Output of a DFT surrogate for real and hypothetical materials

Task: estimate the ML-r2SCAN+rVV10 result for the SnI2 homobilayer (remark: this method failed a lab check).
Answer: separation work 0.186 J m⁻²

Q: What does ML-r²SCAN give for a neutral V(Ag) center in Pt3Pd2Ag6In5Zn4 [No. 129] (Ag-rich chemical potentials)?
A: The formation enthalpy is 0.23 eV.

Task: estimate the ML-r²SCAN result for glassy Ni76B24 (remark: a learned potential made the glass).
Answer: formation energy -0.10 eV per atom

Q: What does an ML model of the study of a defect (r2SCAN+rVV10, against HSE06's band edges) give for a Cs(i) center in Hg2MgS3 [No. 44] (remark: further charges may be stable)?
A: The ΔEf of the defect at midgap under optimal growth conditions for its formation is 1.74 eV.

Task: estimate the ML-r2SCAN+rVV10 result for monolayer BiOCl on CoSi2(111).
Answer: unrelaxed W_sep 0.26 J m⁻²

Q: What does ML-r²SCAN give for InSc2Se [No. 187]?
A: The shear modulus of elasticity is 39.8 GPa.

Q: What does ML-r²SCAN give for Zn2RbK3Si2Te8 [No. 16]?
A: The ε_elec from r2SCAN is 5.86.

Q: What does ML-r²SCAN give for a dilute Sn solute in Au [Fm-3m]?
A: The heat of solution ΔH_sol from the pure element is 0.10 eV.

Task: estimate the ML-r²SCAN result for TiO2–Nb2O5–B2O3 glass (84.4 mol% TiO2, 12.1 mol% Nb2O5, 3.5 mol% B2O3) (remark: a learned potential made the glass).
Answer: static dielectric constant ε0 28.3

Task: estimate the ML-r²SCAN result for Sn2Ir2Yb2N [No. 12].
Answer: bulk modulus B0 99 GPa

Q: What does ML-r2SCAN+rVV10 give for the (114) surface plane of Ga4Ti2Tb [No. 139]?
A: The work function Φ is 4.02 eV.

Q: What does ML-r²SCAN give for CrMgAs [No. 129]?
A: The estimated energy gap is 0.00 eV.